Estimated by a model fitted to DFT

aluminium nitride [P63mc, no. 186], Se interstitial migration, wurtzite, neutral | ML-r2SCAN | migration barrier 1.37 eV
carborundum [P63mc, no. 186], W interstitial migration, 4H, +2 charge state | surrogate HSE06 | migration barrier 2.5 eV
yttrium aluminium garnet [Ia-3d, no. 230], O-vacancy-assisted migration of O-site S, garnet, +2 charge state | ML-r2SCAN | migration barrier 2.18 eV
beryllium monoxide [P63mc, no. 186], W interstitial migration, wurtzite, +3 charge state | surrogate r2SCAN | migration barrier 2.24 eV